Machine-learning estimates, not calculations

At the surrogate HSE06 level, tantalum at a gallium site next to a copper interstitial in In0.5Ga0.5As, with In and Ga in alternate (001) planes (the real alloy is mostly random) (remark: shallow levels aren't counted) shows a +2/+1 thermodynamic level (from VBM) of 0.23 eV.

According to estimated r2SCAN, Zr-site Fe with an adjacent Zr vacancy [0] in ZrO2 in P42/nmc (tetragonal) has a kinetic barrier to long-range diffusion of 3.36 eV.

At the ML-estimated HSE06 level, Al at a substitutional site neighboring a vanadium interstitial in elemental silicon (remark: shallow levels aren't counted) shows a (+1/0) level relative to the valence band maximum of 0.88 eV.

According to surrogate HSE06, a single Si atom replacing Ce and substitutional Ca on the Ce site side by side in fluorite CeO2 has a binding energy (positive if they attract) (Ca_Ce(-2) + Si_Ce(0) → Ca_Ce–Si_Ce(-2)) of 0.39 eV.

According to estimated HSE06, a nearest-neighbor pair of substitutional Cu on the Sr sublattice and Al on the Ti site in antiferrodistortive SrTiO3 (remark: shallow levels aren't counted) has a location of ε(-1/-2) above the valence band edge of 1.18 eV.

At the ML-estimated r2SCAN level, the Be_Y–V_Y complex with charge -4 in YOF (rhombohedral) shows a migration barrier of 2.44 eV.

According to ML-predicted HSE06, interstitial Cl next to interstitial Cr in rock-salt MgO has a binding energy at E_F = the conduction band's bottom of 0.62 eV.

At the ML-estimated HSE06 level, a nearest-neighbor pair of Pd at a Si site and Al on the Si site in 4H-SiC shows a charge-neutral pair binding energy of 0.6 eV.

According to ML-predicted HSE06, the first-neighbour pair formed by the C_N substitutional defect and the Fe interstitial in wurtzite GaN (remark: shallow levels aren't counted) has a +2/+1 charge-state transition energy above the VBM of 0.66 eV.

According to ML-estimated HSE06, a nearest-neighbor pair of interstitial chromium and antimony replacing a silicon atom in α-quartz SiO2 has a binding energy (positive if they attract) (Sb_Si(-1) + Cr_i(-1) → Sb_Si–Cr_i(-2)) of 0.76 eV.

At the ML-predicted HSE06 level, one K atom in place of a host Al atom paired with As substituting for N at nearest-neighbour distance in wurtzite AlN shows a defect-pair binding energy for As_N(+2) + K_Al(+1) → As_N–K_Al(+3) of 3.59 eV.

According to estimated HSE06, nitrogen substituting for oxygen next to a Li_i interstitial in HfZrO4 in Pc (an ordered alloy) (remark: shallow levels aren't counted) has a transition level for +4/+2 relative to the VBM of 1.55 eV.